A fitted model's guesses for real and hypothetical materials (not calculations).

Ga$_{2}$Lu$_{6}$MoO$_{8}$ [Fm-3m, No. 225]; ML-r2SCAN shifted to the HSE06 gap; RI at 589 nm 3.0
NaSr$_{3}$GdAs$_{3}$O$_{12}$F [P-3, No. 147]; ML-r2SCAN shifted to the HSE06 gap; RI at 589 nm 1.7
Se$_{13}$H$_{12}$N$_{4}$O$_{2}$Sn$_{2}$ [P-1, No. 2]; ML-r2SCAN+rVV10 shifted to the HSE06 gap; RI at 589 nm 2.6
C$_{10}$H$_{5}$FO$_{3}$ [P-1, No. 2]; ML-r2SCAN+rVV10 shifted to the HSE06 gap; RI at 589 nm 2.0